Estimated by a model fitted to DFT

- rock-salt TiN, substitutional Ba on the N sublattice diffusing with a N vacancy: ML-predicted r2SCAN diffusion barrier 3.67 eV